Crystal, Space group, Method, α_V/3 at 300 K [10⁻⁶/K]
GaW7, C222, ML-r²SCAN, 5.1
PtIr3 intermetallic, No. 221, ML-r²SCAN, 7.4